Estimated by a model fitted to DFT

Bi12GeO20(110) covered by Sr3BiN(110)
functional: surrogate r2SCAN+rVV10
work of separation: 1.78 J/m²

Sc3InN(111) covered by Ir(111)
functional: surrogate r2SCAN+rVV10
work of separation: 5.05 J/m²

AlAsO4(0001) covered by TaO2(100)
functional: surrogate r2SCAN+rVV10
remark: this method failed a lab check: work of separation
work of separation: 1.64 J/m²

NdHg(110) covered by HfW2(111)
functional: surrogate r2SCAN+rVV10
work of separation: 3.31 J/m²

SrMg2N2(10-11) covered by TaN(11-20) [P-62m]
functional: surrogate r2SCAN+rVV10
remark: this method failed a lab check: work of separation
work of separation: 1.36 J/m²

ZrS(001) covered by TaN(10-10) [P-6m2]
functional: surrogate r2SCAN+rVV10
work of separation: 1.45 J/m²

InGaAs2(100) [zincblende (110)] covered by RhSi(110)
functional: surrogate r2SCAN+rVV10
remark: this method failed a lab check: work of separation
work of separation: 1.37 J/m²

interface between Rh(001) and VN(110)
functional: surrogate r2SCAN+rVV10
remark: this method has passed no lab check, and failed one on pairs that react
work of separation: 4.1 J/m²

LaNbO4(22-1) covered by ZrTe5(010)
functional: surrogate r2SCAN+rVV10
remark: this method failed a lab check: work of separation
work of separation: 0.36 J/m²

BiCuS2(001) covered by BaPdS2(110)
functional: surrogate r2SCAN+rVV10
work of separation: 0.54 J/m²

MgWO4(010) covered by Mn5Ge3(10-10)
functional: surrogate r2SCAN+rVV10
remark: this method failed a lab check: work of separation
work of separation: 0.55 J/m²

AlAs(100) covered by Cr3C2(001)
functional: surrogate r2SCAN+rVV10
remark: this method failed a lab check: work of separation
work of separation: 2.71 J/m²

OsSb2(110) covered by SnO2(100)
functional: surrogate r2SCAN+rVV10
work of separation: 0.63 J/m²

NdAlO3(10-14) covered by CsBr(110)
functional: surrogate r2SCAN+rVV10
work of separation: 0.48 J/m²

Mg2Si(111) covered by cubic C(111)
functional: surrogate r2SCAN+rVV10
work of separation: 3.29 J/m²

interface between Ca(001) and quartz-type SiO2(0001)
functional: surrogate r2SCAN+rVV10
remark: this method failed a lab check: a work of adhesion's change between two substrates
work of separation: 0.3 J/m²

InGaP2(100) [zincblende (110)] covered by Sr2Nb5O9(001)
functional: surrogate r2SCAN+rVV10
remark: this method failed a lab check: work of separation
work of separation: 0.94 J/m²

GaP(111)A covered by CoSi2(111)
functional: surrogate r2SCAN+rVV10
remark: this method failed a lab check: work of separation
work of separation: 1.64 J/m²

Pm-3m Sc3InN(110) on F-43m CdTe(100)
functional: surrogate r2SCAN+rVV10
remark: this method failed a lab check: work of separation
work of separation: 1.63 J/m²

Al(111) covered by TaNi3(001)
functional: surrogate r2SCAN+rVV10
work of separation: 4.17 J/m²

Pm-3m MgPd(100) on Fm-3m ZrB12(111)
functional: surrogate r2SCAN+rVV10
work of separation: 3.4 J/m²

Pm-3m ErMg(100) on I4/mcm Hf2Ge(112)
functional: surrogate r2SCAN+rVV10
work of separation: 2.79 J/m²

CuInS2(110) covered by NbIr3(100)
functional: surrogate r2SCAN+rVV10
remark: this method failed a lab check: work of separation
work of separation: 2.58 J/m²

Ti3AlC(100) covered by In(101)
functional: surrogate r2SCAN+rVV10
work of separation: 2.21 J/m²

Bi2Al4O9(010) covered by ZrSi2(001)
functional: surrogate r2SCAN+rVV10
remark: this method failed a lab check: work of separation
work of separation: 1.14 J/m²

InN(10-10) covered by Pt2Ge3(001)
functional: surrogate r2SCAN+rVV10
remark: this method failed a lab check: work of separation
work of separation: 2.39 J/m²

Li(111) covered by Rh2P(111)
functional: surrogate r2SCAN+rVV10
work of separation: 2.32 J/m²

P4/nmm ZrS(001) on P4mm BaTiO3(100)
functional: surrogate r2SCAN+rVV10
remark: this method failed a lab check: work of separation
work of separation: 0.85 J/m²

SmRh(110) covered by YbIn(110)
functional: surrogate r2SCAN+rVV10
work of separation: 2.04 J/m²

Cmcm ZrSi2(021) on P-4m2 AlInP2(100) [zincblende (110)]
functional: surrogate r2SCAN+rVV10
remark: this method failed a lab check: work of separation
work of separation: 1.38 J/m²

BaMg2P2(0001) covered by Cu2ZnGeS4(110)
functional: surrogate r2SCAN+rVV10
work of separation: 0.89 J/m²

P4/mmm MnIr(101) on C2/m Al2O3(100)
functional: surrogate r2SCAN+rVV10
remark: this method failed a lab check: work of separation
work of separation: 1.02 J/m²